Estimated by a model fitted to DFT

With estimated HSE06, we obtain for the complex formed by a Ga self-interstitial and a Ga self-interstitial in GaN (remark: shallow levels aren't counted) a donor ionization energy (+/0) of 0.37 eV. With surrogate HSE06, we obtain for the complex formed by Y on the B site and Y on the B site in cubic BAs (space group F4̄3m) (remark: shallow levels aren't counted) a donor ionization energy (+/0) of 1.76 eV. With ML-estimated HSE06, we obtain for the complex formed by Mg on the Sn site and Na on the Sn site in rutile SnO₂ (space group P4₂/mnm) (remark: shallow levels aren't counted) a donor ionization energy (+/0) of 2.36 eV. Calculations on Al on O's site next to P on Al's site in α-Al2O3 (space group R-3c) with surrogate HSE06 (remark: shallow levels aren't counted) yield an E_c − ε(5+/3+) of 5.38 eV. With ML-predicted HSE06, we obtain for Mo on Al's site next to Sn on Al's site in rhombohedral LaAlO3 (space group R-3c) (remark: shallow levels aren't counted) an E_c − ε(2+/+) of 1.43 eV. With ML-predicted HSE06, we obtain for the complex formed by C on the As site and antisite Ga on the As sublattice in GaAs (remark: shallow levels aren't counted) an E_c − ε(−/2−) of 0.57 eV. With ML-HSE06, we obtain for the complex formed by a missing Ti atom and interstitial Be in antiferrodistortive SrTiO₃ (remark: shallow levels aren't counted) an E_c − ε(2+/+) of 2.35 eV. Calculations on Cl on O's site next to W on Zr's site in monoclinic ZrO2 (space group P21/c) with ML-HSE06 (remark: shallow levels aren't counted) yield a donor ionization energy (+/0) of 0.88 eV. Calculations on Cl on Se's site next to F on Se's site in 2H-WSe2 (space group P63/mmc) with estimated HSE06 (remark: shallow levels aren't counted) yield a donor ionization energy (+/0) of 0.63 eV. With ML-predicted HSE06, we obtain for the complex formed by Ge on the Ga site and Se on the O site in beta-Ga₂O₃ (remark: shallow levels aren't counted) an E_c − ε(3+/+) of 3.21 eV. Calculations on the complex formed by Cl on the P site and K on the Ga site in GaP with surrogate HSE06 (remark: shallow levels aren't counted) yield a donor ionization energy (+/0) of 2.03 eV. With surrogate HSE06, we obtain for the complex formed by Ag on the Y site and interstitial F in cubic Y₂O₃ (space group Ia3̄) (remark: shallow levels aren't counted) a donor ionization energy (+/0) of 5.21 eV. Calculations on the complex formed by K on the Si site and interstitial Na in quartz (SiO₂) (space group P3₂21) with ML-estimated HSE06 (remark: shallow levels aren't counted) yield an E_c − ε(−/2−) of 4.17 eV. Calculations on the complex formed by Se on the O site and Sn on the Hf site in m-HfO₂ with estimated HSE06 (remark: shallow levels aren't counted) yield an E_c − ε(2+/0) of 3.98 eV. Calculations on Y on Ga's site next to Zn on Ga's site in InGaZnO4 (space group P2/m) (an ordered alloy) with ML-estimated HSE06 (remark: shallow levels aren't counted) yield a donor ionization energy (+/0) of 2.79 eV. Calculations on Ga on N's site next to interstitial O in h-BN (space group P63/mmc) with surrogate HSE06 (remark: shallow levels aren't counted) yield an E_c − ε(0/−) of 2.23 eV. Calculations on the complex formed by Ni on a lattice site and interstitial Li in diamond (C) with estimated HSE06 (remark: shallow levels aren't counted) yield an E_c − ε(0/−) of 2.41 eV. With estimated HSE06, we obtain for the complex formed by Al on the In site and interstitial N in bixbyite In₂O₃ (remark: shallow levels aren't counted) an E_c − ε(0/−) of 0.16 eV. With ML-estimated HSE06, we obtain for the complex formed by Ag on the Mg site and P on the O site in MgO (remark: shallow levels aren't counted) an E_c − ε(−/2−) of 3 eV. Calculations on the complex formed by O on the C site and interstitial Fe in 4H-SiC (space group P6₃mc) with ML-HSE06 (remark: shallow levels aren't counted) yield a donor ionization energy (+/0) of 0.98 eV. With surrogate HSE06, we obtain for the complex formed by interstitial Co and interstitial H in InP (remark: shallow levels aren't counted) an E_c − ε(2+/0) of 0.57 eV.